Machine-learning estimates, not calculations

{"formula": "P6/mmm ThNi2 (0001)/C2/m BiSe2 (10-1) interface", "xc": "ML-estimated r2SCAN+rVV10", "remark": "this method failed a lab check: work of separation", "interfacial work of separation [J/m²]": 2.64}
{"formula": "Pnma PtSi (101)/Fm-3m YH2 (110) interface", "xc": "ML-estimated r2SCAN+rVV10", "interfacial work of separation [J/m²]": 2.28}
{"formula": "P2_1/m HfTe3 (001)/Pm-3m BaSnO3 (110) interface", "xc": "ML-estimated r2SCAN+rVV10", "remark": "this method failed a lab check: work of separation", "interfacial work of separation [J/m²]": 0.68}
{"formula": "P6_3/mmc Ru (0001)/Pnma PtGe (011) interface", "xc": "ML-estimated r2SCAN+rVV10", "interfacial work of separation [J/m²]": 3.03}
{"formula": "P6_3/mmc Dy (0001)/Pnnm PtGe2 (101) interface", "xc": "ML-estimated r2SCAN+rVV10", "interfacial work of separation [J/m²]": 3.22}
{"formula": "P63/mmc PtSn(10-10) on Pm-3m CoAl(110)", "xc": "ML-estimated r2SCAN+rVV10", "interfacial work of separation [J/m²]": 2.57}
{"formula": "R-3m KTbS2 (10-14)/Pbcn CaB2O4 (001) interface", "xc": "ML-estimated r2SCAN+rVV10", "interfacial work of separation [J/m²]": 0.46}
{"formula": "P2_1/m ZrTe3 (001)/Fm-3m Ba2MgWO6 (111) interface", "xc": "ML-estimated r2SCAN+rVV10", "remark": "this method failed a lab check: work of separation", "interfacial work of separation [J/m²]": 0.48}